compound; functional; remark; estimated bandgap energy with band tails included [eV]
non-crystalline Mg22.1Si15.1Ta3.7O54.4N4.7; ML-r2SCAN; a learned potential made the glass; 3.70